Surrogate-model predictions (not simulated directly).

ML-r2SCAN+rVV10 run on S3 Si1 V4 (No. 194), (10-12) face finished: E_vac − EF = 4.05 eV
ML-r²SCAN run on Ca1 P7 (No. 14), (010) face, from the bulk band edges finished: ionization potential = 4.66 eV